Rough figures, taken from calculations and perturbed at random.

As for β-Al₀.₂₅Ga₁.₇₅O₃/β-Al₀.₇₅In₀.₅Ga₀.₇₅O₃ grown on β-Al₀.₇₅In₀.₅Ga₀.₇₅O₃(010), the conduction band offset of the second layer with respect to the first layer with approximate dielectric-dependent hybrid + SOC comes out at -0.15 eV.
For Zn diffusing interstitially in carborundum (SiC) (#186, 4H, doubly positive), approximate HSE06 gives the barrier to migration along the (0 0 1) plane as 1.1 eV.
Within the approximate r2SCAN+rVV10 with HSE06 band edges approximation, the φBn for the Nb(110)/Ti-terminated PbTiO₃(100) interface takes the value about 0.20 eV.
Approximate r2SCAN predicts the pair binding energy (> 0 is attractive) for Sc_Hf⁰ + Ti_Hf⁰ -> (Sc_Hf–Ti_Hf)⁰ for the Sc-Ti pair (ScHf–TiHf) in ordered Hf₀.₅Zr₀.₅O₂ (#7, long-range-ordered alloy) to be 0.09 eV.
For Ar diffusing interstitially in lanthanum aluminium oxide (LaAlO₃) (#167, rhombohedral, net charge 0), we find the approximate HSE06 3D migration barrier to be 0.60 eV.
The entry for Sc-vacancy-assisted migration of Sc-site Al in scandium sesquioxide (Sc₂O₃) (#206, bixbyite, triply negative) records the approximate r2SCAN 3D migration barrier as about 1.43 eV.
With approximate HSE06 + SOC, the conduction band offset of the second layer with respect to the first layer for GaP0.3125Sb0.6875/InP0.875Sb0.125 on InP(001) is -0.5 eV.
Approximate r2SCAN predicts the energy of the highest-lying transition state in which the impurity atom moves for Ag-vacancy-assisted migration of Ag-site Pt in metallic silver (Ag) (#225, fcc) to be 1.26 eV.
System: Ni-vacancy-assisted migration of Ni-site Au in nickel monosilicide (NiSi) (#62, orthorhombic); functional: approximate r2SCAN; upper limit of the migration energy for three-dimensional diffusion: 2.39 eV.
